Neural-network predictions for possibly hypothetical materials (not first-principles results)

When Hf9ZrSn2 [P4/mmm] is calculated with ML-DFT-r2SCAN, the cohesive energy of the solid is 5.99 eV atom⁻¹.

When ScV₂Nb₃ [#187] is calculated with ML-DFT-r2SCAN, the absorptive part of the interband relative permittivity at 3 eV is 18.4.

When GaNbSO₆ [#102] is calculated with ML-r2SCAN+U and HSE06, the longitudinal d_max is 7.3 pC/N.

When HfAu₆P₂ [#123] is calculated with ML-DFT-r2SCAN, the Ranganathan–Ostoja-Starzewski anisotropy index is 2.13.